Neural-network predictions for materials that may not exist (not first-principles results)

crystal, symmetry, theory, transverse sound speed [km/s]
GeTaN3, C2/c, ML-r2SCAN, 3.36
AlHf2Ge3, Amm2, ML-r2SCAN, 3.00
BiTl2NbLi2Cs4F22, Fm-3m, ML-r2SCAN, 1.54
Zr2Ni2Zn, I4/mmm, ML-r2SCAN, 2.40
AuBiS, P213, ML-r2SCAN, 1.22
plutonium(III) bromide (PuBr3), P63/mcm, ML-r2SCAN+rVV10, 1.43
Mn4BiSb3, Pmm2, ML-r2SCAN, 2.07
Ir3ZrY2, P4/mmm, ML-r2SCAN, 2.02
Sn4Al2Sc3, C2/m, ML-r2SCAN, 2.62
PtIr3Ti4, Pm, ML-r2SCAN, 2.26
La2Ag4InSn3, P-4m2, ML-r2SCAN, 1.83
Au5InNb2Ta4Mg3, Pm, ML-r2SCAN, 2.05